Task: estimate the ML-r2SCAN with HSE06 band edges result for an In substitutional on La in LaO9Ta3 (space group Pnma, No. 62) (in the growth that favours it most) (remark: further charges may be stable).
Answer: formation energy with Fermi level in mid gap 1.20 eV

Q: What does ML-r2SCAN with HSE06 band edges give for As vacancy in ZnAs2 (space group C2/c) (in the growth that favours it most) (remark: further charges may be stable)?
A: The formation energy with Fermi level in mid gap is 1.92 eV.

Task: estimate the ML-r2SCAN with HSE06 band edges result for In on Bi's site in Bi2P4O13 (space group C2/c) (in the growth that favours it most) (remark: further charges may be stable).
Answer: formation energy with Fermi level in mid gap 0.84 eV

Task: estimate the ML-r2SCAN+rVV10 with HSE06 band edges result for Cd on the Rb site in CdRbSb (space group P4/nmm, No. 129) (in the growth that favours it most) (remark: further charges may be stable).
Answer: formation energy with Fermi level in mid gap 1.01 eV

Task: estimate the ML model of the study of a defect (r2SCAN+rVV10, against HSE06's band edges) result for a C substitutional on S in molybdenum sulfide selenide (MoSeS) (space group P-3m1, No. 164) (remark: further charges may be stable).
Answer: defect's formation energy in mid-gap, under the growth that favours it 2.62 eV

Task: estimate the ML-r2SCAN with HSE06 band edges result for a Ga substitutional on Hf in Ag2F6Hf (space group P-62m, No. 189) (in the growth that favours it most) (remark: further charges may be stable).
Answer: formation energy with Fermi level in mid gap 0.52 eV

Q: What does ML-r2SCAN with HSE06 band edges give for a P substitutional on Ge in BaGeO9Si3 (space group P-6c2, No. 188) (in the growth that favours it most) (remark: further charges may be stable)?
A: The formation energy with Fermi level in mid gap is 0.60 eV.

Task: estimate the ML-r2SCAN+rVV10 with HSE06 band edges result for Nd on the Te site in KNdTe2 (space group R-3m, No. 166) (in the growth that favours it most) (remark: further charges may be stable).
Answer: formation energy with Fermi level in mid gap 2.16 eV

Task: estimate the ML model of the study of a defect (r2SCAN+rVV10, against HSE06's band edges) result for a native Pb interstitial in NiPb4S4 (space group P-43m, No. 215) (remark: further charges may be stable).
Answer: defect's formation energy in mid-gap, under the growth that favours it 1.66 eV

Task: estimate the ML-r2SCAN with HSE06 band edges result for a Cr substitutional on Al in ordered CuIn0.5Al0.5S2 (space group I-4, No. 82) (in the growth that favours it most) (remark: further charges may be stable).
Answer: formation energy with Fermi level in mid gap 0.89 eV

Task: estimate the ML-r2SCAN with HSE06 band edges result for a Li substitutional on Zn in ordered ZnSe0.25S0.75 (space group R3m, No. 160) (in the growth that favours it most) (remark: further charges may be stable).
Answer: formation energy with Fermi level in mid gap -0.30 eV

Q: What does an ML model of the study of a defect (r2SCAN+rVV10, against HSE06's band edges) give for a Cr substitutional on Al in ordered CuIn0.5Al0.5Te2 (space group I-4, No. 82) (remark: further charges may be stable)?
A: The defect's formation energy in mid-gap, under the growth that favours it is 0.89 eV.